Approximate values from a learned model for known or invented materials:

Pm-3m ScRh3(100) on R-3m GeSb2Te4(0001) / ML-r2SCAN+rVV10 with HSE06 band edges (remark: this method failed a lab check) / electron barrier: 0.06 eV